According to ML-r2SCAN, cubic Sr2ZnWO6 (space group Fm-3m) has a m_e* of 1.93 m_e.
According to ML-r2SCAN+rVV10, triclinic C35H24Nb2S14Rh2 (space group P-1) has a m_e* of 7.0 m_e.
According to ML-r2SCAN+rVV10, Rb2HfC2I5F5 (space group P-62m) has a m_e* of 2.08 m_e.
At the ML-r2SCAN+rVV10 level, monoclinic K7RbNa12Tl4I24 (space group C2/m) shows a m_e* of 0.77 m_e.
At the ML-r2SCAN level, Au3PSe4 (space group P41) shows a m_e* of 0.55 m_e.
According to ML-r2SCAN+rVV10, Cs3InP2 (space group Ibam) has a m_e* of 0.253 m_e.
At the ML-r2SCAN level, Ni3V2O8 (space group Pbam) shows a m_e* of 6.3 m_e.
According to ML-r2SCAN, monoclinic GeWO5 (space group P21/c) has a m_e* of 1.00 m_e.
At the ML-r2SCAN+U level, LiBi4CrO8 (space group C2/m) shows a m_e* of 0.50 m_e.
At the ML-r2SCAN+rVV10 level, monoclinic Li3CeBi2S6 (space group C2/m) shows a m_e* of 0.92 m_e.
At the ML-r2SCAN level, NaMg3Al6Ge6O18(BO3)3(OH)4 (space group R3m) shows a m_e* of 0.47 m_e.
According to ML-r2SCAN, tetragonal Ba2NiZnO4 (space group P4/mmm) has a m_e* of 0.85 m_e.
According to ML-r2SCAN+U, tetragonal La2ZrO5 (space group P4/n) has a m_e* of 0.98 m_e.
According to ML-r2SCAN, orthorhombic LaGeNbO6 (space group Pna21) has a m_e* of 2.24 m_e.
According to ML-r2SCAN+rVV10, Mg3Ga24Sb5P21 (space group C2/m) has a m_e* of 0.29 m_e.
According to ML-r2SCAN, orthorhombic Ba2ZrS4 (space group Pbam) has a m_e* of 0.70 m_e.
According to ML-r2SCAN+rVV10, C8H6O5Zn (space group C2/c) has a m_e* of 5.1 m_e.
At the ML-r2SCAN level, cubic K2LiScF6 (space group Fm-3m) shows a m_e* of 16.6 m_e.
According to ML-r2SCAN, Mg3CoN3 (space group P63/m) has a m_e* of 2.67 m_e.
According to ML-r2SCAN+rVV10, CaSnTeO6 (space group Pna21) has a m_e* of 0.39 m_e.
At the ML-r2SCAN level, monoclinic Ba2Zn3F10 (space group C2/m) shows a m_e* of 0.51 m_e.
At the ML-r2SCAN+rVV10 level, orthorhombic Ba3Al2As4 (space group Pbcn) shows a m_e* of 0.75 m_e.
At the ML-r2SCAN level, Ba4Nb3F23 (space group Cc) shows a m_e* of 35 m_e.
At the ML-r2SCAN level, tetragonal Nd3Sb5O12 (space group I-42m) shows a m_e* of 2.13 m_e.